These calculated values have been blurred a little, so none is exact.

The approximate r2SCAN value of the three-dimensional migration energy for interstitial Ta diffusion in 3C-carborundum (q=+1) (remark: r2SCAN's barrier changed by -0.30 eV from the smaller supercell to the larger, so it may not be converged in the cell's size; In r2SCAN, at the lowest form, the triplet lies only +0.33 eV from the closed shell before it relaxes, and it has a path only in the smaller cell) is about 1.31 eV.
The approximate r2SCAN result for the ΔE$_m$ ([0 0 1] direction) of migration of the S$_{O}$–V$_{O}$ pair in rutile stannic oxide (q=+2) is about 2.46 eV.
At the approximate r2SCAN (VASP, relaxed) level, the E$_{seg}$ (bulk → site) for the Ga impurity occupying Si site 5 in the amorphous Ti$_{0.50}$Si$_{0.50}$ contact film on Si (sample 2, neighbouring atoms: 6 Ti and 3 Si) is about -0.3 eV.
The table lists the approximate HSE06 valence band discontinuity ΔE$_v$ (positive if higher in AlAs) for the interface of AlAs on GaAs(001) as about -0.41 eV.
Modelling the Si–Si complex (Si$_{Hf}$–Si$_{Hf}$) in ordered Hf$_{0.5}$Zr$_{0.5}$O$_2$ (Pc, ordered arrangement of the alloy atoms) (remark: some electrons of Si_Hf–Si_Hf(-2) may be the host's own; some electrons of Si_Hf(-2) may be the host's own) with approximate HSE06, one finds that the E$_b$ (Fermi level at the conduction band minimum, energy released on pairing) is about -0.1 eV.
Using approximate HSE06, we find that the metastable donor level (+1/0) below E$_c$ for Si on Y's site next to interstitial H in cubic Y2O3 (Ia-3) is about 3.37 eV.
Turning to the F–Sn complex (F$_{i}$–Sn$_{Ge}$) in germanium, the approximate HSE06 E$_b$ (Fermi level in the middle of the gap, energy released on pairing) amounts to about 0.17 eV.
